Estimated by a model fitted to DFT

orthorhombic Cu2SnTe3(121)/hexagonal Hf(10-11) interface; ML-predicted r²SCAN+rVV10; work of separation: 2.67 J/m²
Pnma LaRhO3(001) on R-3m NaYS2(10-14); ML-predicted r²SCAN+rVV10; work of separation: 1.05 J/m²
I4/m Ti5Te4(110) on Pm-3m Po(100); ML-predicted r²SCAN+rVV10; work of separation: 0.55 J/m²
cubic NdSe(100)/tetragonal CuAu(110) interface; ML-predicted r²SCAN+rVV10; work of separation: 1.78 J/m²
face-centered cubic Rh(100)/cubic NiMnSb(111) interface; ML-predicted r²SCAN+rVV10; work of separation: 4.56 J/m²
Mo(110)/CaZrO3(001) (orthorhombic perovskite structure) interface; ML-predicted r²SCAN+rVV10 (remark: this method failed a lab check: a work of adhesion's change between two substrates); work of separation: 2 J/m²
P3121 BaZnO2(10-10) on Cmcm InVO4(010); ML-predicted r²SCAN+rVV10; work of separation: 2.03 J/m²
cubic LaTe(100)/cubic Mg2Ge(110) interface; ML-predicted r²SCAN+rVV10 (remark: this method failed a lab check: work of separation); work of separation: 0.87 J/m²